Cs4Hf2Te4P2Se7 in I-42m
functional: ML-r²SCAN+rVV10
effective hole mass: 1.16 m₀

SnO2 in R-3m, rhombohedral, (0001) face
functional: ML-r²SCAN+rVV10
ionisation energy: 8.80 eV

LaPr2B6Rh9 in Pm-3n, cubic
functional: ML-r2SCAN
ħω_p: 3.13 eV

Ca14CdZnO16 in Pmmm, orthorhombic
functional: ML-r²SCAN+U
effective mass of electrons: 0.45 m₀

Li4Hf3Se8 in R-3m, rhombohedral, neutral V_Se, at the Se-rich extreme
functional: ML-r2SCAN
defect formation enthalpy ΔHf: 3.71 eV

NiCdZrO4 in F222
functional: ML-r²SCAN+U, with HSE06's ε∞
static εr: 15.9

Cmcm Al2TiO5(010) on P63/mmc MoSe2(0001)
functional: ML-r²SCAN+rVV10 with HSE06 band edges
valence band lineup (film measured from the substrate): -3.72 eV

SiGeSe3 in Pmmn, orthorhombic, temperature: 300
functional: ML-r²SCAN+rVV10
directionally averaged lattice thermal conductivity κl at 300 K for a monoisotopic composition (Peierls–Boltzmann equation, r2SCAN): 3.3 W/mK